## tetragonal CuVMoO6 (I-4c2)
ML-r2SCAN+U results
hole effective mass m_h*: 5.2 m₀

## RhTe on AlGaN2(10-10)
ML-r2SCAN with HSE06 band edges results
remark: this method failed a lab check
electron injection barrier: 2.19 eV

## a-Ge6As43Te35Se16 (at.%)
ML-HSE06 results
remark: a learned potential made the glass
predicted bandgap without tail states: 1.57 eV

## interface between Mo(110) and Li2O(110) (antifluorite structure)
ML-r2SCAN+rVV10 results
remark: this method failed a lab check
interfacial cleavage energy: 1.46 J m⁻²

## tetragonal yttrium arsenate (I41/amd), (105) face
ML-r²SCAN results
valence band maximum below the vacuum level: 7.48 eV

## As2Zn2In (Immm)
ML-r²SCAN results
predicted energy gap: 0.00 eV

## bcc chromium metal, dilute Ag impurity
ML-r²SCAN results
enthalpy of solution from the pure element: 1.91 eV

## hexagonal KSnAs (P63mc)
ML-r2SCAN+rVV10 results
predicted energy gap: 0.70 eV

## Ga in Cu at 900 K
ML-r²SCAN results
ΔG_seg at grain boundaries: -0.22 eV

## Cs3RbK4Br8 (R-3m)
ML-r2SCAN+rVV10 results
heat of formation: -2.00 eV/atom

## amorphous Ta39Mg39As22 oxide
an ML model of a learned potential results
dens.: 5.36 g/cm^3

## GeTeSe (Cc)
ML-r2SCAN and r2SCAN+rVV10 results
static relative permittivity: 11.4

## monoclinic Zr2Sc2FePd2Ru (P2)
ML-r²SCAN results
predicted energy gap: 0.00 eV

## a-Ga44P9Se47 (at.%)
ML-r2SCAN+rVV10 results
remark: a learned potential made the glass
dens.: 4.70 g/cm^3

## monoclinic Ba3In2P4 (C2/c)
ML-r²SCAN results
direction-averaged phonon thermal conductivity of the isotopically pure crystal at 300 K from the Boltzmann transport equation with r2SCAN: 1.41 W/(m K)

## PtTe2 contact to SnS monolayer
ML-r2SCAN+rVV10 with HSE06 band edges results
remark: this method failed a lab check
electron injection barrier: 1.15 eV

## tetragonal magnesium orthosilicate (I4/mmm), native silicon interstitial
ML-DD-RSH-CAM results
remark: further charges may be stable
ε(+/0) − E_v: 6.17 eV

## triclinic thorium pyrophosphate (P-1)
ML-r²SCAN results
G-modulus: 23.0 GPa

## Ca2Y2O5 (P21/m), (100) surface
ML-r²SCAN results
E_surf: 0.97 J m⁻²

## tetragonal Li7AsN4 (P42/nmc)
ML-r²SCAN results
electron effective mass m*: 0.49 m₀

## rhombohedral MoSe2O6 (R3)
ML-r2SCAN+rVV10 results
electron effective mass m*: 2.63 m₀

## monoclinic Y13Al4Sn2Pd (P2/m), (010) face
an ML model of the study of adsorption in HSE06+D4 (starting from r2SCAN's structures) results
energy of adsorption of H2O from the D4-corrected HSE06 hybrid functional: -1.23 eV

## monoclinic Ca2TeF2 (C2/c)
ML-r²SCAN results
high-frequency dielectric constant ε_∞: 4.17

## rhombohedral Na6PdSn2 (R-3m), (0001) face
ML-LDA results
E_surf: 0.33 J m⁻²

## Ru with B in solid solution (400 K)
ML-r²SCAN results
ΔG_seg at grain boundaries: -1.69 eV

## a-Ga28Ge5Se67 (at.%)
ML-r2SCAN+rVV10 results
remark: a learned potential made the glass
dens.: 4.56 g/cm^3

## Im-3m Nb(110) on Pnma YAlO3(110)
ML-r2SCAN+rVV10 with HSE06 band edges results
remark: this method failed a lab check
electron injection barrier: 2.75 eV

## Na3Sr2F7 (I4/mmm)
ML-HSE06 results
predicted energy gap: 7.88 eV

## VPd3 on AlSb(001)
ML-r2SCAN with HSE06 band edges results
remark: this method failed a lab check
electron injection barrier: 1.03 eV

## cubic magnesium scandium sulfide (Fd-3m), neutral sulfur vacancy, μ_S at the S-rich limit
ML-r2SCAN+rVV10 results
formation energy E_f: 4.66 eV

## trigonal La2AlAs3 (P-3c1)
ML-r2SCAN+rVV10 results
hole effective mass m_h*: 0.60 m₀

## triclinic Ca3Mn3CrAgSe6O28 (P-1)
ML-r2SCAN+U results
hole effective mass m_h*: 14.4 m₀